Within ML-r2SCAN with HSE06 band edges, Nb3Sn on an InP (001) substrate (remark: this method failed a lab check) is found to have an Ec − EF at the interface of 0.38 eV.
A hydrogen interstitial defect in tetragonal InAl2Sb3 (No. 115) was studied in an ML model of the study of a defect (r2SCAN+rVV10, against HSE06's band edges) (remark: further charges may be stable), where its mid-gap defect formation energy in the most favourable chemical-potential limit equals 1.56 eV.
Within ML-r2SCAN, quasi-harmonic to first order, Os3Al (C2/m) is found to have an average linear CTE at 300 K (r2SCAN) of 6.1 ppm/°C.
rhombohedral Al2O3 (0001) on top of BP (110), coincidence cell 2 was studied in ML-r2SCAN+rVV10 with HSE06 band edges, where its valence band step from BP to Al2O3 equals -2.07 eV.
Within ML-HSE06 hybrid DFT, a strontium vacancy defect in monoclinic K2Sr6Si4O15 (No. 13) (remark: further charges may be stable) is found to have a (0/-) charge transition level above the VBM of 0.80 eV.
rhombohedral Rb2CaCr2O8 (No. 166) was studied in ML-r2SCAN meta-GGA, where its shear modulus equals 18.8 GPa.
Within ML-r2SCAN with HSE06's shift, amorphous Si15.9Hf10.7B8O65.3 (remark: a learned potential made the glass; this method failed a lab check) is found to have a predicted Tauc band gap of 6.22 eV.
Within ML-r2SCAN meta-GGA, a Fe electrode on a-ZrO2, with 4.5 O/nm² at the interface (remark: a learned potential made the glass; this method failed a lab check) is found to have an effective workfunction Φ_eff of 4.60 eV.
orthorhombic Sr(InF4)F (No. 31) was studied in ML-r2SCAN meta-GGA, where its electron band mass equals 0.61 m_0.
the a-SiO2/a-HfO2 interface with C–Mg oxide interlayer (cation ratio 50:50) was studied in ML-r2SCAN meta-GGA (remark: a learned potential made the glass; this method failed a lab check; the HfO2 is largely crystalline), where its threshold-voltage change (ΔVTH) equals -0.433 V.
Within ML-r2SCAN with HSE06's shift, amorphous In51W33Ge16 oxide (remark: a learned potential made the glass; this method failed a lab check) is found to have a predicted Tauc band gap of 3.88 eV.
Within ML-r2SCAN meta-GGA, hexagonal TlTa6Se8 (0001) (No. 174) is found to have a surface energy per unit area of 0.69 J/m².
Within ML-r2SCAN+rVV10, a neutral lithium vacancy defect in monoclinic LiGe2SbTe7 (No. 6) (lithium chemical potential at its upper limit) is found to have a formation enthalpy of 2.02 eV.
The (11-21) surface of Fe31Si12 (P321) was studied in an ML model of the study of adsorption in HSE06+D4 (starting from r2SCAN+rVV10's structures), where its CO adsorption energy (HSE06+D4) equals -2.21 eV.
Ce3Th3Bi2Te4 (R-3m) was studied in ML-r2SCAN+rVV10, where its predicted E_gap equals 0.00 eV.
Within ML-r2SCAN meta-GGA, rhombohedral Ca3TeO6 (calcium orthotellurate) (No. 148) is found to have a low-frequency dielectric constant of 9.0.
monoclinic Lu2V5In2O14 (001) (No. 6) (from the bulk band edges) was studied in ML-r2SCAN+U, where its ionization energy equals 4.43 eV.
orthorhombic BiCuPdS3 (No. 19) was studied in ML-r2SCAN meta-GGA (remark: without LO-TO splitting), where its maximum zone-center phonon frequency (no LO-TO splitting) equals 353 cm-1.
amorphous silicon-phosphorus-tellurium-sulfur (23 at.% Si, 34 at.% P, 19 at.% Te and 24 at.% S) was studied in an ML model of a learned potential, where its mass density ρm equals 3.02 g cm⁻³.
Within ML-r2SCAN with HSE06's shift, amorphous Mg37.9Hf10.1O40.1N12 (remark: a learned potential made the glass; this method failed a lab check) is found to have a predicted Tauc band gap of 3.75 eV.
Within ML-r2SCAN, quasi-harmonic to first order, triclinic Ba4SnN4 (No. 2) is found to have an average linear CTE at 300 K (r2SCAN) of 12.2 ppm/°C.
Within ML-r2SCAN+rVV10, the Pt3Si (110)/trigonal La2O3 (0001) interface (remark: this method failed a lab check) is found to have a work of separation of 1.47 J/m².
Within ML-r2SCAN+rVV10, triclinic Nb6SbTe (No. 2) is found to have a shear modulus of 73 GPa.
amorphous Sn15.6Zn11Ga5.7Si5.7O62 was studied in ML-r2SCAN+rVV10 (remark: a learned potential made the glass), where its material density equals 5.52 g cm⁻³.